ML estimates for materials that may not exist (not simulated directly)

1. cubic Ag1 Ni1 Sb1 (space group F-43m, #216): ML-DFT (r2SCAN) reflectance (450 nm) 45.9 %